Machine-learning estimates for real and hypothetical materials (not first-principles results).

When intermetallic Zn$_4$Ga$_{17}$IrRh$_9$ (P1) is calculated with ML-r2SCAN+rVV10, the shear modulus is 52 GPa.

When intermetallic RbRh$_2$Au$_4$ (P4/mmm) is calculated with ML-r2SCAN, the shear modulus is 26.0 GPa.

We ran ML-r2SCAN on SrIn$_2$TeO$_7$ (P3m1) and found that its shear modulus is 54 GPa.

When intermetallic In$_{36}$GaSn$_8$Rh$_3$ (I4/mmm) is calculated with ML-r2SCAN, the shear modulus is 12.3 GPa.